Estimates for ideal, clean interfaces

We ran estimated r²SCAN+rVV10 on I4/mmm SrGa4(112) on Amm2 BaTiO3(100) (remark: this method failed a lab check: work of separation) and found that its W_sep is 1.07 J m⁻².
When Cmce KO(111) on R-3m Sr3P2O8(0001) is calculated with estimated r²SCAN+rVV10, the W_sep is 0.61 J m⁻².
When NbRh3(111) on a SmRh(111) substrate is calculated with estimated r²SCAN+rVV10, the W_sep is 3.69 J m⁻².
We ran estimated r²SCAN+rVV10 on Mo3Ge(111) on a TaSe3(10-1) substrate and found that its W_sep is 2 J m⁻².
We ran estimated r²SCAN+rVV10 on Tm2O2S(0001) on a Bi2O2Se(101) substrate and found that its W_sep is 0.63 J m⁻².
When P42/mnm CrO2(100) on I4/mcm Ta2B(001) is calculated with estimated r²SCAN+rVV10, the W_sep is 3.77 J m⁻².
When Ce(001) on MgAl2O4(001) (spinel structure) is calculated with estimated r²SCAN+rVV10 (remark: this method failed a lab check: a work of adhesion's change between two substrates), the W_sep is 1.03 J m⁻².
We ran estimated r²SCAN+rVV10 on CoGa(110) on an YZn(110) substrate and found that its W_sep is 2.91 J m⁻².
We ran estimated r²SCAN+rVV10 on Ti2AlN(10-10) on a TiO2(110) (P42/mnm) substrate (remark: this method failed a lab check: work of separation) and found that its W_sep is 1.83 J m⁻².
When Nb2GaC(0001) on a KBrO3(11-20) substrate is calculated with estimated r²SCAN+rVV10 (remark: this method failed a lab check: work of separation), the W_sep is 7.14 J m⁻².
We ran estimated r²SCAN+rVV10 on TiO2(100) (P42/mnm) on a RuGa2(010) substrate and found that its W_sep is 0.82 J m⁻².
When PdCu3(110) on a LaCu2(0001) substrate is calculated with estimated r²SCAN+rVV10, the W_sep is 3.5 J m⁻².
We ran estimated r²SCAN+rVV10 on Zr2Si(101) on a PrHg(100) substrate and found that its W_sep is 2.56 J m⁻².
When Mg(0001)/Co2Si-type Ni2Si(210) is calculated with estimated r²SCAN+rVV10 (remark: this method has passed no lab check, and failed one on pairs that react), the W_sep is 2.38 J m⁻².
We ran estimated r²SCAN+rVV10 on BaZrN2(001) on an AgBr(100) substrate and found that its W_sep is 1 J m⁻².
When Pm-3m LaCd(110) on Pnma SrRuO3(010) is calculated with estimated r²SCAN+rVV10, the W_sep is 3.45 J m⁻².
We ran estimated r²SCAN+rVV10 on Pnnm OsP2(010) on Pnma SrCO3(001) and found that its W_sep is 0.39 J m⁻².
When Cr3C(001) on a TiSi2(010) (Cmcm) substrate is calculated with estimated r²SCAN+rVV10, the W_sep is 5.02 J m⁻².
When Mo2N(001) on a BeSe(110) substrate is calculated with estimated r²SCAN+rVV10 (remark: this method failed a lab check: work of separation), the W_sep is 1.16 J m⁻².
When Rh(111)/MoSi-terminated A15-type Mo3Si(001) is calculated with estimated r²SCAN+rVV10 (remark: this method has passed no lab check, and failed one on pairs that react), the W_sep is 4.86 J m⁻².
When ScAlN2(010) [wurtzite (10-10)] on a K2PtS2(001) substrate is calculated with estimated r²SCAN+rVV10, the W_sep is 0.59 J m⁻².
We ran estimated r²SCAN+rVV10 on Cu(001)/C40-type TaSi2(10−11) (remark: this method has passed no lab check, and failed one on pairs that react) and found that its W_sep is 3.18 J m⁻².
When TaAs2(20-1) on a Ca2GeO4(100) substrate is calculated with estimated r²SCAN+rVV10 (remark: this method failed a lab check: work of separation), the W_sep is 0.6 J m⁻².
When P6/mmm LaGa2(10-12) on Fm-3m MgO(100) is calculated with estimated r²SCAN+rVV10 (remark: this method failed a lab check: work of separation), the W_sep is 0.83 J m⁻².